Estimates, from a fitted model

ML-estimated lattice constant a [nm]:
hexagonal Mo₀.₂₅W₀.₇₅C₁.₀₀₇ [P6̄m2, No. 187] | 0.2895
LiCdSb [P4/nmm] | 0.6050
tetragonal ZnAs₄ [P4₁2₁2, No. 92] | 0.645
cubic Zr₄PbPt₂ [Fd3̄m, No. 227] | 1.078
tetragonal Ca₅CoGe₂ [P4/nnc, No. 126] | 0.810
rhombohedral GeNa₂Se₆Te [R3, No. 146] | 0.843
cubic AgGeInPbSbTe₅ [Fm3̄m, No. 225] | 0.738
tetragonal CeCr₂Si₂ [I4/mmm, No. 139] | 0.4004